Properties predicted by machine learning for real and hypothetical materials:

bilayer Mg₃Al₂Se₆ by ML-r2SCAN+rVV10 (remark: this method failed a lab check) => W_sep 0.236 J/m²
bilayer HfNBr (group 59) by ML-r2SCAN+rVV10 (remark: this method failed a lab check) => W_sep 0.254 J/m²
bilayer MnAsS₄ by ML-r2SCAN+rVV10 (remark: this method failed a lab check) => W_sep 0.296 J/m²
bilayer CeTe₂S by ML-r2SCAN+rVV10 (remark: this method failed a lab check) => W_sep 0.383 J/m²
bilayer AgAlP₂Se₆ by ML-r2SCAN+rVV10 (remark: this method failed a lab check) => W_sep 0.257 J/m²
bilayer SnTe by ML-r2SCAN+rVV10 (remark: this method failed a lab check) => W_sep 0.387 J/m²
bilayer Ta₂Te₃ by ML-r2SCAN+rVV10 (remark: this method failed a lab check) => W_sep 0.352 J/m²
bilayer PdSeO₃ by ML-r2SCAN+rVV10 (remark: this method failed a lab check) => W_sep 0.408 J/m²
bilayer ReLi₂Cl₆ by ML-r2SCAN+rVV10 (remark: this method failed a lab check) => W_sep 0.217 J/m²
bilayer CoTe₂ by ML-r2SCAN+rVV10 (remark: this method failed a lab check) => W_sep 0.786 J/m²
bilayer CdPb2O2Cl2 by ML-r2SCAN+rVV10 (remark: this method failed a lab check) => W_sep 0.358 J/m²
bilayer V₂PtSe₆ by ML-r2SCAN+rVV10 (remark: this method failed a lab check) => W_sep 0.368 J/m²
bilayer LiSbO₂ by ML-r2SCAN+rVV10 (remark: this method failed a lab check) => W_sep 0.275 J/m²
bilayer Pb₂I₂S₅ by ML-r2SCAN+rVV10 (remark: this method failed a lab check) => W_sep 0.278 J/m²
bilayer Na3TeO3(OH) by ML-r2SCAN+rVV10 (remark: this method failed a lab check) => W_sep 0.332 J/m²
bilayer NaW2O2I6 by ML-r2SCAN+rVV10 (remark: this method failed a lab check) => W_sep 0.253 J/m²